- C30H36B2O4 (space group P-1): ML-r2SCAN+rVV10 effective mass of holes 7.9 m0
- Cs$_{3}$Na$_{3}$Mg$_{3}$Mo$_{2}$O$_{12}$ (space group P2$_{1}$/m, monoclinic): ML-DFT-r2SCAN effective mass of holes 8.4 m0